Predictions of a model fitted to DFT for real and hypothetical materials.

We ran ML-r2SCAN+rVV10 on amorphous Al71K21Na8 oxide (remark: a learned potential made the glass) and found that its per-atom formation energy is -2.99 eV atom⁻¹.

When glassy Al–Hf–Si–O (19 at.% Al, 11.7 at.% Hf, 5.8 at.% Si and 63.5 at.% O) is calculated with ML-r2SCAN+rVV10 (remark: a learned potential made the glass), the per-atom formation energy is -3.34 eV atom⁻¹.

We ran ML-r2SCAN+rVV10 on glassy Sn–W–Zn–O (19.7 at.% Sn, 7.8 at.% W, 4.9 at.% Zn and 67.6 at.% O) (remark: a learned potential made the glass) and found that its per-atom formation energy is -1.86 eV atom⁻¹.

We ran ML-r2SCAN+rVV10 on amorphous Al24Sb12Te64 (remark: a learned potential made the glass) and found that its per-atom formation energy is -0.23 eV atom⁻¹.